Surrogate-model predictions

formula	space group	system	method	result
zinc-blende ZnSe	-	gallium-zirconium pair (GaZn–ZrZn)	ML-predicted hybrid DFT (HSE06)	binding energy (positive if they attract) (Fermi level at the valence band's top) -0.56 eV
monoclinic ZrO2	-	copper-nitrogen pair (CuZr–NO)	ML-estimated hybrid DFT (HSE06)	binding energy (positive if they attract) (between neutral defects) 3.54 eV
o-HfO2	Pca2_1	nitrogen-selenium pair (NO–SeO)	ML-estimated hybrid DFT (HSE06)	binding energy (positive if they attract) (N_O(+3) + Se_O(+2) → N_O–Se_O(+5)) 0.84 eV
β-Ga2O3	C2/m	silicon-carbon pair (Si_Ga–C_i)	ML-predicted hybrid DFT (HSE06)	binding energy (positive if they attract) (between neutral defects) 0.16 eV